Estimates for ideal, clean interfaces

Formula	Method	Remark	Result
Ni3Sn4 (001) [C2/m]/Ca4Sb2O (001) [I4/mmm] interface	surrogate r2SCAN+rVV10	this method failed a lab check: work of separation	interface separation energy 1 J/m^2
Sr (0001) [P63/mmc]/ZrN (100) [Fm-3m] interface	surrogate r2SCAN+rVV10	-	interface separation energy 1 J/m^2
MoS2 (0001) [P63/mmc]/CoAsS (120) [Pca21] interface	surrogate r2SCAN+rVV10	-	interface separation energy 0.3 J/m^2
CuAl2 (101) [I4/mcm]/VB2 (10-11) [P6/mmm] interface	surrogate r2SCAN+rVV10	-	interface separation energy 2.6 J/m^2
Hf2S (0001) [P63/mmc]/Nb2AlC (0001) [P63/mmc] interface	surrogate r2SCAN+rVV10	-	interface separation energy 4.2 J/m^2
YCuO2 (11-22) [P63/mmc]/AlSb (100) [F-43m] interface	surrogate r2SCAN+rVV10	-	interface separation energy 1.6 J/m^2
Cmcm BaPd(010) on P3121 IrGe4(10-11)	surrogate r2SCAN+rVV10	-	interface separation energy 1.7 J/m^2
GeSb2Te4 (0001) [R-3m]/B (10-11) [R-3m] interface	surrogate r2SCAN+rVV10	-	interface separation energy 1.7 J/m^2
P41212 Ti5Si4(101) on Fm-3m RbBr(100)	surrogate r2SCAN+rVV10	this method failed a lab check: work of separation	interface separation energy 0.6 J/m^2
Fe3Al2Si4 (010) [Cmcm]/Pt2Te3 (0001) [R-3m] interface	surrogate r2SCAN+rVV10	-	interface separation energy 1.2 J/m^2
ScRh3 (111) [Pm-3m]/Li (111) [Im-3m] interface	surrogate r2SCAN+rVV10	-	interface separation energy 2.3 J/m^2
ZrB2 (11-20) [P6/mmm]/Ti5Si3 (10-10) [P63/mcm] interface	surrogate r2SCAN+rVV10	-	interface separation energy 4.2 J/m^2
Ag3Sn (001) [Pmmn]/Y3Ge5 (010) [Fdd2] interface	surrogate r2SCAN+rVV10	-	interface separation energy 1.4 J/m^2
ZrO2 (111) [Fm-3m]/Rb2PbCl6 (111) [Fm-3m] interface	surrogate r2SCAN+rVV10	-	interface separation energy 0.4 J/m^2
P6222 TaGe2(10-10) on Fd-3m MgCu2(100)	surrogate r2SCAN+rVV10	-	interface separation energy 2.7 J/m^2
P31c Ge3N4(10-10) on P-4m2 InGaAs2(112) [zincblende (110)]	surrogate r2SCAN+rVV10	-	interface separation energy 1.6 J/m^2
BaF2 (111) [Fm-3m]/Ag3AsS4 (010) [Pmn21] interface	surrogate r2SCAN+rVV10	-	interface separation energy 0.3 J/m^2
Ti-ended Ti3SiC2 (0001) with a Ru (0001) overlayer	surrogate r2SCAN+rVV10	this method has passed no lab check, and failed one on pairs that react	work of interfacial separation per unit area 5.6 J/m^2
MgAs4 (100) [P41212]/SiS2 (010) [Ibam] interface	surrogate r2SCAN+rVV10	-	interface separation energy 0.2 J/m^2
RuAl (100) [Pm-3m]/Sr2NI (10-14) [R-3m] interface	surrogate r2SCAN+rVV10	this method failed a lab check: work of separation	interface separation energy 2.1 J/m^2
TmMg (100) [Pm-3m]/Sc2Si2O7 (110) [C2/m] interface	surrogate r2SCAN+rVV10	this method failed a lab check: work of separation	interface separation energy 1.6 J/m^2
Ta2Te3 (20-1) [C2/m]/LaCu2 (10-11) [P6/mmm] interface	surrogate r2SCAN+rVV10	-	interface separation energy 1.2 J/m^2
MoO2 (100) [P21/c]/Ta2AlC (0001) [P63/mmc] interface	surrogate r2SCAN+rVV10	-	interface separation energy 3.3 J/m^2
YSi2 (001) [I41/amd]/Ti2O (01-11) [P-3m1] interface	surrogate r2SCAN+rVV10	-	interface separation energy 2.7 J/m^2